Estimated by a model fitted to DFT

I4/mcm Zr2Si(101) on Pmc21 AlGaN2(010) [wurtzite (10-10)]; surrogate r2SCAN+rVV10 (remark: this method failed a lab check: work of separation); W$_{sep}$: 2.77 J/m2
Fe(110)/TlBr(100) junction; surrogate r2SCAN+rVV10 (remark: this method failed a lab check: work of separation); W$_{sep}$: 0.62 J/m2
Cmcm Pd3S(001) on Pbcn Mo2C(010); surrogate r2SCAN+rVV10; W$_{sep}$: 3.52 J/m2
Pd(110)/Sc$_2$Se$_3$(001) junction; surrogate r2SCAN+rVV10 (remark: this method failed a lab check: work of separation); W$_{sep}$: 2.1 J/m2